Estimates, from a fitted model

Columns: ML-estimated formation enthalpy [eV/at.]; ML-estimated highest phonon frequency [cm⁻¹]
In₂TiS₄F₂ -1.61, 498
AlIO -2.20, 885
Ba₅Sb₃Cl -1.50, 171
Mn₀.₈Rh₀.₂Sb₂ -0.20, 213
Gd₂Ni₂O₅ (space group #33) -2.63, 665
ScNi2Sb -0.69, 239
YFe₀.₀₃Os₁.₉₇ -0.24, 264
Cu₃CN 0.30, 1153
Li₉Al₂N₅ -0.89, 762
K(CuTe)2 -0.49, 187
Rb₈SnS₆ (space group #31) -1.26, 298
germanium carbide (GeC) 0.12, 772
TlHCl₂ -0.87, 1344
Ce₃TaTe₂O₄F₂ -3.24, 610
Hg₀.₉₅Ba₀.₈Ce₁.₂CuP₄.₀₀₇ -0.86, 348
MoF₂ -2.21, 502
K13Tl3Zn2F26 -2.70, 490
YGd3I12 -1.59, 179
Nb4C3 -0.69, 685
La₂Rb₂CdC₄O₁₃ -2.28, 1452
Yb₂Zr₂S₇ -1.98, 369
Co(SbS₂)₂ -0.36, 355
Cu₃AuSe₂ -0.16, 240
As₆Mo₃O₂₈Sn₂Yb₂ -1.94, 1020